Rough figures, taken from calculations and perturbed at random

approximate HSE06 predicts that the Hf_Si-H_i complex in alpha-quartz SiO2 in P3221 has a binding energy (positive if they attract) (Hf_Si(0) + H_i(+1) → Hf_Si–H_i(+1)) of 0.77 eV.